Approximate values from a learned model for known or invented materials (not calculations).

Crystal & Method & Remark & Electron barrier from the first layer into the second [eV] \\
\hline
interface of Si$_{0.40625}$Ge$_{0.5}$Sn$_{0.09375}$ with SiGe (Ge fraction 0.28125) on ZnSe(001) & ML-HSE06 with spin–orbit coupling & this method failed a lab check & -0.34 \\
interface of GaAsP (P fraction 0.75) with In$_{0.125}$Al$_{0.875}$As$_{0.8125}$P$_{0.1875}$ on In$_{0.5625}$Ga$_{0.4375}$P(001) & ML-HSE06 with spin–orbit coupling & this method failed a lab check & 0.01 \\
interface of InGaAs (In fraction 0.8125) with InAlAs (In fraction 0.4375) on In$_{0.1875}$Al$_{0.8125}$As$_{0.8125}$Sb$_{0.1875}$(001) & ML-HSE06 with spin–orbit coupling & this method failed a lab check & 0.76 \\
interface of GaAsSb (Sb fraction 0.875) with InAsP (P fraction 0.1875) on InAs$_{0.25}$P$_{0.75}$(001) & ML-HSE06 with spin–orbit coupling & this method failed a lab check & -0.80 \\